Surrogate-model predictions

{"compound": "WS2", "space_group": "P63/mmc", "system": "Be migration by the interstitial mechanism, bulk 2H, charge +2", "method": "surrogate r2SCAN", "migration barrier [eV]": 0.65}
{"compound": "rhombohedral YOF", "system": "migration of the C interstitial, q = 0", "method": "surrogate HSE06", "migration barrier [eV]": 1.59}
{"compound": "α-quartz SiO2", "system": "migration of the Al interstitial, q = 0", "method": "ML-estimated r2SCAN", "migration barrier [eV]": 1.11}
{"compound": "CdTe", "space_group": "F-43m", "system": "Mo migration by the interstitial mechanism, zinc-blende, charge 0", "method": "surrogate r2SCAN", "migration barrier [eV]": 0.8}
{"compound": "SiC", "space_group": "F-43m", "system": "Mn migration by the vacancy mechanism, 3C, on C's site, paired with a vacancy of C, charge -1", "method": "ML-predicted HSE06", "migration barrier [eV]": 4.84}
{"compound": "GaSb", "space_group": "F-43m", "system": "B migration by the interstitial mechanism, zinc-blende, charge 0", "method": "estimated HSE06", "migration barrier [eV]": 0.76}
{"compound": "α-quartz GeO2", "system": "migration of the Sb interstitial, q = -1", "method": "ML-r2SCAN", "migration barrier [eV]": 1.11}
{"compound": "Y3Al5O12", "space_group": "Ia-3d", "system": "Sb migration by the interstitial mechanism, garnet, charge +1", "method": "estimated HSE06", "migration barrier [eV]": 0.85}
{"compound": "zinc-blende ZnTe", "system": "migration of the La interstitial, q = +3", "method": "ML-HSE06", "migration barrier [eV]": 1.37}
{"compound": "β-Ga2O3", "system": "migration of the Cd interstitial, q = +2", "method": "ML-HSE06", "migration barrier [eV]": 0.62}
{"compound": "InP", "space_group": "F-43m", "system": "Ni migration by the interstitial mechanism, zinc-blende, charge 0", "method": "ML-r2SCAN", "migration barrier [eV]": 0.73}
{"compound": "diamond-cubic C", "system": "migration of the Ag interstitial, q = 0", "method": "surrogate HSE06", "migration barrier [eV]": 3.63}
{"compound": "zinc-blende ZnSe", "system": "migration of the W interstitial, q = 0", "method": "ML-estimated r2SCAN", "migration barrier [eV]": 1.1}
{"compound": "wurtzite AlN", "system": "V(Al)-mediated Lu(Al) diffusion, q = -3", "method": "ML-estimated r2SCAN", "migration barrier [eV]": 2.85}
{"compound": "ordered crystalline InGaZnO4", "system": "migration of the vanadium interstitial, q = +5", "method": "surrogate HSE06", "migration barrier [eV]": 1.63}
{"compound": "BeO", "space_group": "P63mc", "system": "Fe migration by the interstitial mechanism, wurtzite, charge +2", "method": "ML-r2SCAN", "migration barrier [eV]": 1.47}